A fitted model's guesses for possibly hypothetical materials:

Compound, Symmetry, Case, Functional, Remark, Result
CdSe, F-43m, -, ML-r²SCAN, without LO-TO splitting, highest Γ-point phonon frequency 163 cm⁻¹
ordered Rb0.5KLi1.5P, R-3m, -, ML-r²SCAN+rVV10, -, modulus of rigidity 13 GPa
Ti68Si2BiSb, I4/mcm, -, ML-r²SCAN, -, incompressibility 113 GPa
CaTi2O4, I41/a, -, "ML-r²SCAN+U, with HSE06's ε∞", -, ε(0) 13
NbV5C3(20-1) slab, C2/m, -, ML-r²SCAN, -, surface formation energy 2.9 J m⁻²
antimony on H-terminated diamond(110), -, -, ML-r²SCAN, -, interfacial energy per unit area (γ_int) -0.5 J m⁻²
K2CdFeO4, P-1, -, ML-r²SCAN+U, -, predicted VBM–CBM gap 1.2 eV
Ba2Sr3Au2, C2/m, -, ML-r²SCAN, -, E_form -0.5 eV/atom
tungsten (W), -, isolated Ge solute atom, ML-r²SCAN, -, solution enthalpy referenced to the pure solute element 1.2 eV
magnesium metavanadate (MgV2O6), C2/m, F substituting for O, ML-r²SCAN with HSE06 band edges, further charges may be stable, (+1/0) level relative to the valence band maximum 2.5 eV
a-Al0.6Y0.4O1.5 on a 4H-SiC substrate, -, -, ML-r²SCAN with hybrid band edges, a learned potential made the glass; this method failed a lab check, CBO (Al0.6Y0.4O1.5 − 4H-SiC) 0.8 eV
LaAlxLu1−xO3 (x = 0.5)/sodium antimonate on a (001) SrHf0.75Ti0.25O3 substrate, -, -, an ML model of a dielectric-dependent hybrid with spin–orbit coupling, this method failed a lab check, VBO (LaAl0.5Lu0.5O3 − NaSbO3) 0.7 eV
ordered Mo0.75W0.25(211) slab, Fm-3m, -, ML-r²SCAN+rVV10, -, workfunction 4.2 eV
Cs2LaTbS4, P-3m1, -, ML-r²SCAN+rVV10, -, electron effective mass m* 0.6 mₑ
"cubic lanthanum aluminate (110) contacted by nickel ditelluride (0001), coincidence cell 2", -, -, ML-r²SCAN+rVV10 with HSE06 band edges, this method failed a lab check, ΦBn 2.0 eV
"a-SiO2/(Mg,V)Ox/a-HfO2 (Mg:V = 50:50 in the interlayer)", -, -, ML-r²SCAN, a learned potential made the glass; this method failed a lab check; the HfO2 is largely crystalline, Vth change -0.20 V